# Predictions of a model fitted to DFT for materials that may not exist

We ran ML-r²SCAN shifted to the HSE06 gap on Ti2Ta3Ho3GeO18 in Pnn2 and found that its direct absorption at 589 nm is 0 per μm.